Wherever a method is named below, the value is a machine-learned estimate of what it would give, not a calculation or measurement. Some random noise has been added.

According to ML-predicted HSE06, the interstitial trapping energy for an interstitial B atom added to a single SbV defect in diamond-cubic Ge (Fd-3m) (remark: all defects neutral) equals 5.5 eV.
The ML-predicted r2SCAN dopant segregation energy (positive if the dopant prefers the semiconductor interior to every interface site) for interstitial vanadium located at the SiGe(001)/Sr5Si3 boundary (remark: an idealized interface) is about -1.4 eV.
ML-predicted r²SCAN+rVV10 relaxed work of separation for ruthenium(0001)/molybdenum dioxide (010) with Al impurities at 2.5e14 cm⁻² between film and substrate (remark: this method has passed no lab check, and failed one on pairs that react): 2.9 J/m².
The table lists the ML-predicted HSE06 complex binding energy (neutral defects, isolated defects minus complex) for a substitutional F dopant complexed with a substitutional N dopant in α-Ge as 1.6 eV.
The ML-predicted r2SCAN value of the work of separation (relaxed separated slabs minus the joined interface, per unit area, with the impurity on its preferred side) for aluminum fluoride (01-12) coated with zinc(0001), with 8.3e14 atoms/cm² of O at the boundary (remark: not checked against measurements) is 0.4 J/m².
According to ML-predicted HSE06, the complex binding energy (neutral defects, isolated defects minus complex) for the Bi-As pair (BiO–AsO) in HfO2 (Pca21) equals 1.50 eV.
The table lists the ML-predicted HSE06 attachment energy (one extra neutral interstitial joining a neutral cluster, positive if bound) for the complex formed when interstitial W joins a vacancy with three Ga on neighbouring lattice sites in α-germanium as about 3.0 eV.
Modelling Ru on a lattice site neighboring As on a lattice site in Si (silicon) with ML-predicted HSE06, one finds that the binding energy (positive if they attract) (between neutral defects) is 1.07 eV.
Here the relaxed work of separation for calcium fluoride (111) coated with chromium(110), with H at an areal density of 9.8 nm^-2 at the boundary (remark: this method failed a lab check: a work of adhesion's change between two substrates) is given by ML-predicted r²SCAN+rVV10 as about 0.3 J/m².
Entry for an overlayer of rhodium(111) on magnesium fluoride (101) with a sheet density of 1.3e15 Cl atoms per cm² at the buried interface (remark: not checked against measurements): ML-predicted r2SCAN relaxed separation work = 0.2 J/m².
ML-predicted r²SCAN+rVV10 puts the relaxed separation energy per unit area for chromium(110) in contact with rock salt-structured tantalum nitride (001) across an interface containing O at a coverage of 0.40 ML (remark: this method has passed no lab check, and failed one on pairs that react) at 2.37 J/m².
With ML-predicted r²SCAN+rVV10, the work of separation (relaxed separated slabs minus the joined interface, per unit area, with the impurity on its preferred side) for the ruthenium(0001)-on-molybdenum mononitride (10-10) interface carrying 4.1 N atoms per square nanometre (remark: this method has passed no lab check, and failed one on pairs that react) is 1.9 J/m².
At the ML-predicted r²SCAN+rVV10 level, the relaxed film-substrate work of separation for an overlayer of CuPd(110) on ruthenium dioxide (100) with 2/3 ML of H at the buried interface (remark: this method has passed no lab check, and failed one on pairs that react) is 1.6 J/m².
The ML-predicted r²SCAN+rVV10 value of the interfacial work of separation for silver(001) deposited over 12.4 atoms/nm² of O on Si-terminated trivanadium silicide (111) (remark: this method has passed no lab check, and failed one on pairs that react) is 0.93 J/m².
We consider the defect in α-germanium made by adding an interstitial Co atom to the Se3V complex, for which the ML-predicted HSE06 capture energy (drop in energy on adding one neutral interstitial to the neutral cluster) is 2.1 eV.
What does ML-predicted HSE06 give for the pairing energy (neutral defects, positive if bound) of interstitial B next to interstitial Ni in MgO (Fm-3m)? 3.4 eV.
In the ML-predicted HSE06 description of Ca on Al's site next to interstitial Cl in wurtzite AlN (P63mc), the Eb (positive if bound) for neutral pair from neutral constituents is about 1.47 eV.
